Estimated by a model fitted to DFT

hexagonal Sr(0001) with a tetragonal TaRu(110) overlayer was studied in estimated r²SCAN+rVV10, where its work per unit area to separate the interface into two free surfaces equals 2.13 J/m^2.
Within estimated r²SCAN+rVV10, trigonal Sb2Te(0001) with a tetragonal TiGa3(001) overlayer is found to have a work per unit area to separate the interface into two free surfaces of 1.26 J/m^2.
t-ZrO2(100) with a γ-Sr2GeSe4(010) overlayer was studied in estimated r²SCAN+rVV10, where its work per unit area to separate the interface into two free surfaces equals 0.78 J/m^2.
cubic ScAuSn(100) with a full-Heusler Co2FeAl(100) overlayer was studied in estimated r²SCAN+rVV10 (remark: this method failed a lab check: work of separation), where its work per unit area to separate the interface into two free surfaces equals 3.18 J/m^2.
Within estimated r²SCAN+rVV10, cubic NiAl(110) with a TaN(10-10) (P-62m) overlayer is found to have a work per unit area to separate the interface into two free surfaces of 3.21 J/m^2.
orthorhombic Pd7Se4(010) with a TiSi2(021) (Cmcm) overlayer was studied in estimated r²SCAN+rVV10, where its work per unit area to separate the interface into two free surfaces equals 2.86 J/m^2.
Within estimated r²SCAN+rVV10, cubic PtSn2(110) with an orthorhombic PtSi(101) overlayer is found to have a work per unit area to separate the interface into two free surfaces of 1.95 J/m^2.
cubic NiAl(110) with a tetragonal Mo2N(101) overlayer was studied in estimated r²SCAN+rVV10, where its work per unit area to separate the interface into two free surfaces equals 3.96 J/m^2.
rutile-type RuO2(100) with a WC-type ZrTe(10-11) overlayer was studied in estimated r²SCAN+rVV10, where its work per unit area to separate the interface into two free surfaces equals 4.68 J/m^2.
Within estimated r²SCAN+rVV10, the interface between Ir(111) and Mo-ended Mo3Si(001) (remark: this method has passed no lab check, and failed one on pairs that react) is found to have a reversible work per unit area to separate the interface into two free surfaces of 4.31 J/m^2.
rhombohedral BaSnF6(11-20) with a trigonal CaZn2P2(10-11) overlayer was studied in estimated r²SCAN+rVV10, where its work per unit area to separate the interface into two free surfaces equals 0.43 J/m^2.
Within estimated r²SCAN+rVV10, Al3Sc(111) on Sc-ended ScB2(0001) (aluminium diboride structure) (remark: this method has passed no lab check, and failed one on pairs that react) is found to have a reversible work per unit area to separate the interface into two free surfaces of 2.74 J/m^2.
Within estimated r²SCAN+rVV10, cubic CsCl(100) with a hexagonal PtSb(10-10) overlayer (remark: this method failed a lab check: work of separation) is found to have a work per unit area to separate the interface into two free surfaces of 0.22 J/m^2.
Within estimated r²SCAN+rVV10, tetragonal AgAuF4(110) with a tetragonal CuInS2(110) overlayer is found to have a work per unit area to separate the interface into two free surfaces of 0.86 J/m^2.
Within estimated r²SCAN+rVV10, cubic AuZn(110) with a monoclinic Co2Al9(101) overlayer is found to have a work per unit area to separate the interface into two free surfaces of 2.46 J/m^2.
Within estimated r²SCAN+rVV10, ε-Cu15Si4(110) with a L12 Ni3Si(110) overlayer is found to have a work per unit area to separate the interface into two free surfaces of 4.35 J/m^2.
tetragonal Fe2B(101) with a tetragonal TiAl(101) overlayer was studied in estimated r²SCAN+rVV10, where its work per unit area to separate the interface into two free surfaces equals 4.44 J/m^2.
Within estimated r²SCAN+rVV10, D03 LaMg3(111) with a MAX-phase Ti2GaN(0001) overlayer is found to have a work per unit area to separate the interface into two free surfaces of 2.83 J/m^2.
Within estimated r²SCAN+rVV10, cubic AlAs(100) with a cubic GaP(100) overlayer is found to have a work per unit area to separate the interface into two free surfaces of 2.3 J/m^2.
Within estimated r²SCAN+rVV10, rhombohedral RbDyO2(10-11) with an orthorhombic Ti3B4(001) overlayer (remark: this method failed a lab check: work of separation) is found to have a work per unit area to separate the interface into two free surfaces of 1.16 J/m^2.
Within estimated r²SCAN+rVV10, cubic YPt3(100) with an orthorhombic perovskite SrNbO3(100) overlayer is found to have a work per unit area to separate the interface into two free surfaces of 3.35 J/m^2.
rhombohedral MgB9N(0001) with a cubic K2Se(111) overlayer was studied in estimated r²SCAN+rVV10, where its work per unit area to separate the interface into two free surfaces equals 0.98 J/m^2.
Within estimated r²SCAN+rVV10, trigonal PtSe2(0001) with a C49 ZrSi2(001) overlayer is found to have a work per unit area to separate the interface into two free surfaces of 0.84 J/m^2.
Cu3Au-type NbIr3(110) with a MgCu2-type YPt2(110) overlayer was studied in estimated r²SCAN+rVV10, where its work per unit area to separate the interface into two free surfaces equals 4.78 J/m^2.
Fm-3m Ag(110) on Pna21 MgGeN2(010) was studied in estimated r²SCAN+rVV10 (remark: this method failed a lab check: work of separation), where its work per unit area to separate the interface into two free surfaces equals 1.13 J/m^2.
Within estimated r²SCAN+rVV10, P42/mnm IrO2(110) on Fddd TiSi2(010) is found to have a work per unit area to separate the interface into two free surfaces of 3.59 J/m^2.
Within estimated r²SCAN+rVV10, cubic TaIr3(100) with a tetragonal TiAl3(001) overlayer is found to have a work per unit area to separate the interface into two free surfaces of 6.55 J/m^2.
Within estimated r²SCAN+rVV10, trigonal Sb2Te(0001) with a cubic CoSi(110) overlayer is found to have a work per unit area to separate the interface into two free surfaces of 0.84 J/m^2.
Within estimated r²SCAN+rVV10, hexagonal NbN(10-11) with a C49 ZrSi2(010) overlayer is found to have a work per unit area to separate the interface into two free surfaces of 4.26 J/m^2.
Within estimated r²SCAN+rVV10, tetragonal Cu2HgGeS4(110) with a cubic MgS(100) overlayer is found to have a work per unit area to separate the interface into two free surfaces of 0.37 J/m^2.
Within estimated r²SCAN+rVV10, Fm-3m TaN(100) on R-3m LaCuO2(01-12) (remark: this method failed a lab check: work of separation) is found to have a work per unit area to separate the interface into two free surfaces of 1.41 J/m^2.
CsCl-type TiRe(100) with a tetragonal NbP(001) overlayer was studied in estimated r²SCAN+rVV10, where its work per unit area to separate the interface into two free surfaces equals 4.93 J/m^2.